Machine-learning estimates, not calculations

wurtzite BeO in P63mc, Br occupying one O site and Y substituting for Be side by side; ML-HSE06 (remark: shallow levels aren't counted); E(0/-2) − E_VBM 8.64 eV
monoclinic HfO2, As_O-N_O complex; ML-estimated HSE06 (remark: shallow levels aren't counted); transition level above valence band (+4/+2) 2.01 eV
4H-SiC, nearest-neighbor pair of Zn substituting for Si and a B atom occupying a Si site; ML-estimated HSE06 (remark: shallow levels aren't counted); position of the 0/-1 level above the VBM 0.44 eV
rutile TiO2 in P42/mnm, 1NN complex of a single Mn atom replacing Ti with a single Sc atom replacing Ti; estimated HSE06 (remark: shallow levels aren't counted); transition level for -1/-2 relative to the VBM 1.85 eV
c-Si, Ge_Si-Sc_Si complex; estimated HSE06 (remark: shallow levels aren't counted); (0/-1) level measured from the valence band maximum 0.32 eV
wurtzite GaN, interstitial Cr next to interstitial N; estimated HSE06 (remark: shallow levels aren't counted); ε(+3/+2) referenced to the valence band edge 0.72 eV
Cu2O in Pn-3m, complex of lithium on the copper site and magnesium in place of one copper atom; ML-estimated HSE06 (remark: shallow levels aren't counted); transition level above valence band (0/-1) 1.93 eV
alpha-Al2O3 in R-3c, Ti on Al's site next to interstitial vanadium (V, which isn't a vacancy); ML-DFT-HSE06 (remark: shallow levels aren't counted); transition level above valence band (+2/+1) 3.87 eV